At the ML-r²SCAN with HSE06 band edges level, a F(O) center in Bi₂GeO₅ (space group Cmc2₁, orthorhombic) (in the growth that favours it most) (remark: further charges may be stable) shows a formation energy with Fermi level in mid gap of -0.1 eV.

According to ML-r²SCAN with HSE06 band edges, a v(V) center in orthorhombic BiVO₄ (in the growth that favours it most) (remark: further charges may be stable) has a formation energy with Fermi level in mid gap of 4.2 eV.